Every entry in this file is a machine-learned estimate of what the listed functional would return, not a calculated or measured result. Some random noise has been added.

For Hf on Ge(110) with Bi on a host lattice site at the interface (remark: an idealized interface), the ML-r2SCAN best-site segregation energy is -0.79 eV.
Result for the S_i defect at the buried interface of Ca-covered SiGe(110) (remark: an idealized interface), ML-r2SCAN level, energy of segregation (dopant at the optimal interface site minus dopant in the semiconductor): about -5.4 eV.
Using ML-HSE06, we find that the defect-pair binding energy for the first-neighbour pair formed by Ga occupying one Si site and Pd substituting for Si in silicon (remark: all defects neutral) is 0.3 eV.
Note on In(101) on V-ended aluminium diboride-type VB2(0001) with C at a dose of 1.0e15 cm^-2 trapped beneath the film (remark: this method has passed no lab check, and failed one on pairs that react): relaxed separation energy per unit area with ML-r2SCAN+rVV10 is 2.19 J/m².
ML-HSE06 neutral binding energy (referenced to the two isolated neutral defects, positive if pairing is favoured) for Ge containing Nb substituting for Ge and a vacancy on the Ge sublattice as nearest neighbours: 2.47 eV.
Note that the ML-HSE06 incremental binding energy (separate cluster and interstitial minus the combined complex, all neutral) for the B interstitial attached to the B4V complex in Ge is about 3.7 eV.
Note that the ML-r2SCAN+rVV10 work of separation for TiN(001) on rock salt-type TaN(001) with 7.8e14 atoms/cm² of Si between them (remark: this method has passed no lab check, and failed one on pairs that react) is 2.5 J/m².
Result for a vacancy left by a missing Ge atom immediately neighbouring substitutional W on the Si site in SiGe (F-43m), ML-HSE06 level, complex binding energy (sum of the two neutral formation energies minus that of the neutral pair): about 2.26 eV.
At the ML-r2SCAN level, the energy of segregation (dopant at the optimal interface site minus dopant in the semiconductor) for a single Mo interstitial at the buried interface of TaV2 (relaxed from COD 1527465)-covered Si(110) (remark: an idealized interface) is about -3.9 eV.
For the bulk-to-interface transfer energy (dopant energy at the best interface site minus that in the semiconductor) for one Mo atom in an interstitial position at the interface between ScNiSi (relaxed from COD 1523283) and Si(001) (remark: an idealized interface), the ML-r2SCAN value is about -1.8 eV.
The interfacial work of separation (both surfaces relaxed, impurity retained by the one that binds it more strongly) for rutile-type MgF2(101) coated with Rh(111), with Cl at a dose of 8.9e14 cm^-2 at the boundary (remark: this method failed a lab check: a work of adhesion's change between two substrates), according to ML-r2SCAN+rVV10, is 0.29 J/m2.
The short answer is that the ML-HSE06 binding energy (cost of moving the two defects far apart, all species neutral) for the Ta interstitial immediately neighbouring Pt at an interstitial site in SiGe, ordered as zinc blende (the real alloy is random) is 1.0 eV.
ML-HSE06 puts the neutral-state binding energy for the nearest-neighbour pair of the Br_O substitutional defect and the Ga monovacancy in β-Ga2O3 at 5.36 eV.
